Learned estimates of DFT results for real and hypothetical materials (not first-principles results)

Crystal	Theory	Remark	Result
Al0.5Ga0.5P0.8125Sb0.1875/In0.75Ga0.25P on GaAs(110)	ML-HSE06 with spin–orbit coupling	this method failed a lab check	barrier height for electrons going from Al0.5Ga0.5P0.8125Sb0.1875 to In0.75Ga0.25P -0.2 eV
Mg0.1875Zn0.8125O/Al0.75Ga0.25N on GaN(0001)	ML-HSE06 with spin–orbit coupling	this method failed a lab check	barrier height for electrons going from Mg0.1875Zn0.8125O to Al0.75Ga0.25N 1.1 eV
Si0.09375Ge0.90625/Si0.125Ge0.875 on GaAs(110)	ML-HSE06 with spin–orbit coupling	this method failed a lab check	barrier height for electrons going from Si0.09375Ge0.90625 to Si0.125Ge0.875 0.0 eV
In0.9375Ga0.0625As/In0.0625Ga0.9375Sb on InP(001)	ML-HSE06 with spin–orbit coupling	this method failed a lab check	barrier height for electrons going from In0.9375Ga0.0625As to In0.0625Ga0.9375Sb 1.0 eV
In0.125Al0.875As0.5625Sb0.4375/MgSe on In0.75Al0.25As(001)	ML-HSE06 with spin–orbit coupling	this method failed a lab check	barrier height for electrons going from In0.125Al0.875As0.5625Sb0.4375 to MgSe -0.1 eV
In0.25Al0.375Ga0.375P/GaAs on GaAs0.5625Sb0.4375(001)	ML-HSE06 with spin–orbit coupling	this method failed a lab check	barrier height for electrons going from In0.25Al0.375Ga0.375P to GaAs -0.3 eV
Si0.5Ge0.5/Si0.15625Ge0.84375 on Si(001)	ML-HSE06 with spin–orbit coupling	this method failed a lab check	barrier height for electrons going from Si0.5Ge0.5 to Si0.15625Ge0.84375 0.1 eV
In0.4375Ga0.5625P/In0.0625Ga0.9375As on InAs(001)	ML-HSE06 with spin–orbit coupling	this method failed a lab check	barrier height for electrons going from In0.4375Ga0.5625P to In0.0625Ga0.9375As -0.3 eV
AlAs/In0.25Ga0.75As on GaAs(001)	ML-HSE06 with spin–orbit coupling	this method failed a lab check	barrier height for electrons going from AlAs to In0.25Ga0.75As -0.3 eV
In0.875Ga0.125P/Hg0.375Cd0.5625Mg0.0625S0.375Se0.375Te0.25 on InP(110)	ML-HSE06 with spin–orbit coupling	this method failed a lab check	barrier height for electrons going from In0.875Ga0.125P to Hg0.375Cd0.5625Mg0.0625S0.375Se0.375Te0.25 -0.4 eV
Si/In0.125Ga0.875As on Si0.25Ge0.75(110)	ML-HSE06 with spin–orbit coupling	this method failed a lab check	barrier height for electrons going from Si to In0.125Ga0.875As 0.3 eV
Al0.875Ga0.125As0.875Sb0.125/In0.4375Al0.5625As0.4375P0.5625 on Al0.9375Ga0.0625P(001)	ML-HSE06 with spin–orbit coupling	this method failed a lab check	barrier height for electrons going from Al0.875Ga0.125As0.875Sb0.125 to In0.4375Al0.5625As0.4375P0.5625 0.0 eV